ML-r²SCAN predicts that monoclinic Mn3BeIn16 (P2/m) has an E_form of 0.02 eV/atom.
ML-r²SCAN predicts that Au in dilute solid solution in hexagonal Ag (P63/mmc) has an E_sol relative to the pure solute element of -0.05 eV.
ML-r²SCAN gives monoclinic CuNiOP (P21/c) a bulk elastic modulus of 121 GPa.
ML-r2SCAN+rVV10 predicts that a-Ba0.62Ga0.38O1.19 (remark: a learned potential made the glass) has a volumetric mass density of 5.40 g/cm³.
ML-r2SCAN+rVV10 with HSE06 band edges gives the monoclinic Nb2Se (100)/hexagonal YCuO2 (10-10) interface (remark: this method failed a lab check) an n-type Schottky barrier of 1.60 eV.
an ML model of the study of a defect (r2SCAN+rVV10, against HSE06's band edges, with one trapped carrier's self-interaction removed) predicts that a Cl-on-S substitution in monoclinic MgZn2BeS4 (C2/c) (remark: further charges may be stable) has a defect formation energy at mid-gap under the most favorable growth conditions of 0.43 eV.
ML-r²SCAN gives hexagonal Y3ZrC2SbHF (P63mc) a predicted energy gap of 0.00 eV.
ML-HSE06 gives tetragonal Pb4PuO10 (I4/mmm) a predicted energy gap of 1.22 eV.
ML-r2SCAN+rVV10 gives the (100) surface of Rb2La7Cd7Hg3P7Se11 (P-4m2) an ionization potential (IP) of 4.57 eV.
ML-r²SCAN predicts that Ce3O2P3 (I4/mmm) has an E_form of -2.33 eV/atom.
ML-r2SCAN+rVV10 gives trigonal Bi4CdSe7 (P-3m1) (remark: without LO-TO splitting) a highest optical phonon frequency at Γ of 189 cm^-1.
ML-r²SCAN predicts that amorphous Si66Ta34 oxynitride with 26% N (remark: a learned potential made the glass) has a formation energy E_f of -2.34 eV/atom.